Calculated results with some random noise added

Calculations on interstitial Co atoms carrying total charge +1 in zinc-blende GaSb (unpaired electrons: 2) with approximate r2SCAN (remark: The search reached its limit of time before it had tried every likely hop, so a lower path is likelier than usual) yield a migration barrier (in all three dimensions) of 0.53 eV.
With approximate r2SCAN, we obtain for Zr in interstitial configuration, q = +4 in Y2O3 (bixbyite) (remark: r2SCAN's barrier changed by -0.51 eV from the smaller supercell to the larger, so it may not be converged in the cell's size; In r2SCAN a form with the displaced host atom further from the guest, or the host further rearranged, lies up to 0.5 eV below the lowest compact form) an energy barrier for diffusion (excluding formation) (in all three dimensions) of 2.36 eV.
With approximate HSE06, we obtain for Fe interstitial [0] in Hf0.5Zr0.5O2 in hafnia's polar orthorhombic form, with Hf and Zr in alternate (001) planes (unpaired electrons: 2) a migration energy (along [1 0 0]) of 1.86 eV.
Calculations on Fe on the La site paired with a La vacancy in the -3 charge state in La2O3 (hexagonal, unpaired electrons: 5) with approximate r2SCAN yield a rate-limiting migration barrier (within the (0 0 1) plane) of 1.02 eV.
Calculations on the 0 state of Sb_int in diamond (unpaired electrons: 1) with approximate r2SCAN yield a long-range migration barrier (in all three dimensions) of 5.89 eV.
Calculations on In atom at an interstitial site with charge +3 in AlN (P63mc) (wurtzite) with approximate r2SCAN (remark: r2SCAN's barrier changed by +0.38 eV from the smaller supercell to the larger, so it may not be converged in the cell's size; In r2SCAN a form with the displaced host atom further from the guest, or the host further rearranged, lies up to 0.3 eV below the lowest compact form) yield a rate-limiting migration barrier (within the (0 0 1) plane) of 2.07 eV.
Calculations on Ti atom at an interstitial site, q = +4 in YOF (R-3m) (rhombohedral) with approximate HSE06 (remark: r2SCAN's barrier changed by +0.55 eV from the smaller supercell to the larger, so it may not be converged in the cell's size; In r2SCAN a form with the displaced host atom further from the guest, or the host further rearranged, lies up to 0.8 eV below the lowest compact form; In r2SCAN the search met a form with two or more host atoms on other elements' sites, 3.5 eV under the path's top; The r2SCAN search in 96 sites also met a path whose top is at only about 2.0 eV) yield an activation energy for migration (within the (0 0 1) plane) of 3.09 eV.
With approximate r2SCAN, we obtain for interstitially diffusing Pd in charge state 0 in hafnon, HfSiO4 a kinetic barrier to long-range diffusion (along [0 0 1]) of 0.75 eV.
With approximate r2SCAN, we obtain for the Cr interstitial carrying total charge 0 in orthorhombic YF3 (unpaired electrons: 4) a migration barrier (along [0 1 0]) of 0.66 eV.
With approximate r2SCAN, we obtain for substitutional S on the Se sublattice diffusing with a Se vacancy [0] in bulk 2H-WSe2 a long-range migration barrier (within the (0 0 1) plane) of 3.47 eV.
Calculations on Mg_Ga with a neighbouring V_Ga carrying total charge -4 in GaN (P63mc) (wurtzite) with approximate r2SCAN (remark: The guest and the vacancy have formal charges of one sign, so they may repel, and be kept together only by the definition) yield a rate-limiting migration barrier (within the (0 0 1) plane) of 2.13 eV.
Calculations on Sb_Si + V_Si complex in charge state -1 in Si (Fd-3m) (diamond-cubic) with approximate r2SCAN yield an activation energy for migration (in all three dimensions) of 1.06 eV.
With approximate r2SCAN, we obtain for P(i)^+5 in anatase TiO2 an energy barrier for diffusion (excluding formation) (in all three dimensions) of 2.23 eV.
Calculations on interstitially diffusing Mn in charge state +2 in InGaZnO4 (ordered crystalline, unpaired electrons: 5) with approximate r2SCAN (remark: In r2SCAN a form with the displaced host atom further from the guest, or the host further rearranged, lies up to 0.4 eV below the lowest compact form) yield a migration enthalpy (along [0 1 0]) of 0.93 eV.
Calculations on N(S) diffusing via V(S) in charge state -1 in ZnS (zinc-blende) with approximate HSE06 (remark: The lowest form's or the saddle's largest moves, in the smaller cell and then in HSE06, add up to over 0.8 Å, so HSE06's value is less sure) yield a migration barrier (in all three dimensions) of 3.54 eV.
Calculations on interstitially diffusing In, q = +3 in LaAlO3 (R-3c) (rhombohedral) with approximate r2SCAN (remark: The lowest form distorts the whole of the smaller supercell, so paths through it had only the larger one's lighter search) yield a migration energy (in all three dimensions) of 1.27 eV.
With approximate HSE06, we obtain for Au_i in the +1 charge state in BN (hexagonal) a migration barrier (within the (0 0 1) plane) of 0.57 eV.
With approximate r2SCAN, we obtain for the +4 state of the interstitial Si atom in GeO2 (P42/mnm) (rutile) a long-range migration barrier (along [0 0 1]) of 1.29 eV.
Calculations on Mg(i) in the +2 charge state in In2O3 (bixbyite) with approximate r2SCAN yield a rate-limiting migration barrier (in all three dimensions) of 1.11 eV.
With approximate HSE06, we obtain for Sb migration by the interstitial mechanism in Sc2O3 (Ia-3) (bixbyite, charge +5) (remark: r2SCAN's barrier changed by +0.54 eV from the smaller supercell to the larger, so it may not be converged in the cell's size) a migration barrier (in all three dimensions) of 3.9 eV.
With approximate r2SCAN, we obtain for the +4 state of diffusing Ge interstitials in Ga2O3 (C2/m) (β-phase) (remark: In r2SCAN a form with the displaced host atom further from the guest, or the host further rearranged, lies up to 0.1 eV below the lowest compact form) a hopping barrier for long-range diffusion (along [0 0 1]) of 0.96 eV.
With approximate r2SCAN, we obtain for the -1 state of interstitially diffusing Br in LiTaO3 (rhombohedral) (remark: In r2SCAN another form that isn't compact lies up to 0.5 eV below the one that the barrier counts from; The lowest form's or the saddle's largest moves, in the smaller cell and then in HSE06, add up to over 0.8 Å, so HSE06's value is less sure) a rate-limiting migration barrier (in all three dimensions) of 0.95 eV.